## largely disordered CoZr in contact with a-HfO2, interfacial oxygen 4.5 nm⁻²
ML-DFT (r2SCAN) results
remark: a learned potential made the glass
unrelaxed work of separation: 3.73 J/m²

## largely disordered Nb3Zr on amorphous HfSiO4 with 7 O/nm² between them
ML-DFT (r2SCAN) results
remark: a learned potential made the glass
unrelaxed work of separation: 1.78 J/m²

## crystalline IrNb in contact with a-Al2O3
ML-DFT (r2SCAN) results
remark: a learned potential made the glass
unrelaxed work of separation: 3.34 J/m²

## crystalline Cr3Al in contact with a-ZrO2
ML-DFT (r2SCAN) results
remark: a learned potential made the glass
unrelaxed work of separation: 2.92 J/m²

## crystalline HfCr on amorphous Al2O3
ML-DFT (r2SCAN) results
remark: a learned potential made the glass
unrelaxed work of separation: 3.92 J/m²

## Nb3Fe on amorphous ZrO2
ML-DFT (r2SCAN) results
remark: a learned potential made the glass
unrelaxed work of separation: 3.34 J/m²

## largely disordered Tl3Ta in contact with a-Al2O3
ML-DFT (r2SCAN) results
remark: a learned potential made the glass
unrelaxed work of separation: 0.71 J/m²

## IrLu in contact with a-Al2O3, interfacial oxygen 4.5 nm⁻²
ML-DFT (r2SCAN) results
remark: a learned potential made the glass
unrelaxed work of separation: 3.49 J/m²

## Mo3Co on amorphous HfO2
ML-DFT (r2SCAN) results
remark: a learned potential made the glass
unrelaxed work of separation: 2.74 J/m²

## Ru3Cu in contact with a-ZrO2
ML-DFT (r2SCAN) results
remark: a learned potential made the glass
unrelaxed work of separation: 1.86 J/m²

## W3Ni in contact with a-Al2O3
ML-DFT (r2SCAN) results
remark: a learned potential made the glass
unrelaxed work of separation: 2.23 J/m²

## crystalline YBaC2 on amorphous Al2O3
ML-DFT (r2SCAN) results
remark: a learned potential made the glass
unrelaxed work of separation: 2.51 J/m²

## Cr3Rh in contact with a-HfO2, interfacial oxygen 4.5 nm⁻²
ML-DFT (r2SCAN) results
remark: a learned potential made the glass
unrelaxed work of separation: 2.83 J/m²

## crystalline NbVN2 in contact with a-ZrO2
ML-DFT (r2SCAN) results
remark: a learned potential made the glass
unrelaxed work of separation: 2.13 J/m²

## crystalline Ta3Lu in contact with a-HfO2, interfacial oxygen 2 nm⁻²
ML-DFT (r2SCAN) results
remark: a learned potential made the glass
unrelaxed work of separation: 3.72 J/m²

## largely disordered Sb in contact with a-ZrO2, interfacial oxygen 2 nm⁻²
ML-DFT (r2SCAN) results
remark: a learned potential made the glass
unrelaxed work of separation: 1.40 J/m²

## largely disordered Sr3Ag in contact with a-HfSiO4
ML-DFT (r2SCAN) results
remark: a learned potential made the glass
unrelaxed work of separation: 2.71 J/m²

## Ru3La in contact with a-SiO2
ML-DFT (r2SCAN) results
remark: a learned potential made the glass
unrelaxed work of separation: 1.60 J/m²

## crystalline TaC in contact with a-HfSiO4, interfacial oxygen 4.5 nm⁻²
ML-DFT (r2SCAN) results
remark: a learned potential made the glass
unrelaxed work of separation: 2.83 J/m²

## Zn3Sb in contact with a-ZrO2
ML-DFT (r2SCAN) results
remark: a learned potential made the glass
unrelaxed work of separation: 0.79 J/m²

## Ir3Fe in contact with a-HfO2
ML-DFT (r2SCAN) results
remark: a learned potential made the glass
unrelaxed work of separation: 2.01 J/m²

## crystalline Ir3Nb in contact with a-Al2O3, interfacial oxygen 7 nm⁻²
ML-DFT (r2SCAN) results
remark: a learned potential made the glass
unrelaxed work of separation: 2.49 J/m²

## Os3Al in contact with a-SiO2
ML-DFT (r2SCAN) results
remark: a learned potential made the glass
unrelaxed work of separation: 1.02 J/m²

## Ca3Al on amorphous Al2O3
ML-DFT (r2SCAN) results
remark: a learned potential made the glass
unrelaxed work of separation: 2.76 J/m²

## largely disordered NiTi in contact with a-ZrO2, interfacial oxygen 7 nm⁻²
ML-DFT (r2SCAN) results
remark: a learned potential made the glass
unrelaxed work of separation: 4.01 J/m²

## crystalline MoC on amorphous ZrO2
ML-DFT (r2SCAN) results
remark: a learned potential made the glass
unrelaxed work of separation: 1.93 J/m²

## Hf3Pt in contact with a-SiO2
ML-DFT (r2SCAN) results
remark: a learned potential made the glass
unrelaxed work of separation: 2.97 J/m²

## crystalline Mo3ZrN4 in contact with a-HfSiO4, interfacial oxygen 2 nm⁻²
ML-DFT (r2SCAN) results
remark: a learned potential made the glass
unrelaxed work of separation: 2.34 J/m²

## crystalline Nb3HfN4 in contact with a-HfO2
ML-DFT (r2SCAN) results
remark: a learned potential made the glass
unrelaxed work of separation: 2.02 J/m²

## Bi3Pt on amorphous HfSiO4 with 4.5 O/nm² between them
ML-DFT (r2SCAN) results
remark: a learned potential made the glass
unrelaxed work of separation: 1.30 J/m²

## Os3Ti in contact with a-SiO2
ML-DFT (r2SCAN) results
remark: a learned potential made the glass
unrelaxed work of separation: 1.71 J/m²

## LaGa3 in contact with a-HfO2
ML-DFT (r2SCAN) results
remark: a learned potential made the glass
unrelaxed work of separation: 1.99 J/m²